Machine-learning estimates, not calculations

1. YPt3(110)/KMgH3(110): ML-r2SCAN+rVV10 (remark: this method failed a lab check: work of separation) work of separation 2.6 J/m²
2. NaRhO2(0001)/cubic ZrO2(111): ML-r2SCAN+rVV10 work of separation 0.8 J/m²
3. Li(110)/Dy(10-10): ML-r2SCAN+rVV10 work of separation 1.3 J/m²
4. TaS2(0001)/monoclinic Al2O3(100): ML-r2SCAN+rVV10 (remark: this method failed a lab check: work of separation) work of separation 0.4 J/m²
5. Lu2Si2O7(010)/BaCl2(100): ML-r2SCAN+rVV10 work of separation 0.7 J/m²
6. RuAl(100)/ZnSb(010): ML-r2SCAN+rVV10 (remark: this method failed a lab check: work of separation) work of separation 3.7 J/m²
7. ErMg(100)/CaO(100): ML-r2SCAN+rVV10 (remark: this method failed a lab check: work of separation) work of separation 1.1 J/m²
8. P63/mmc Ti2GaN(0001) on P63/mmc Ti(10-10): ML-r2SCAN+rVV10 work of separation 4.5 J/m²
9. P21212 Pd7Se4(010) on Im-3m V(110): ML-r2SCAN+rVV10 work of separation 4 J/m²
10. Gd2BiO2(101)/Fe4N(100): ML-r2SCAN+rVV10 work of separation 2.4 J/m²
11. BaNb4O6(100)/Ir2Si(001): ML-r2SCAN+rVV10 work of separation 3.5 J/m²
12. ZrGe(001)/Pt3Ge2(101): ML-r2SCAN+rVV10 work of separation 2.2 J/m²